| Formula | Space group | System | Functional | Azimuthally averaged tensile surface stress [N/m] |
|---|---|---|---|---|
| Pd8Al2Se | C2/m | (0 0 1) slab | ML-DFT (r2SCAN) | 1.48 |
| GdNaO4 | I41/amd | (110) surface | ML-r²SCAN+U | 1.06 |
| CsI | Cmcm | (0 0 1) slab | ML-r²SCAN+rVV10 | 0.10 |
| CaLa2Mg4Si2NiGe2 | P-3m1 | (01-12) surface | ML-DFT (r2SCAN) | 0.61 |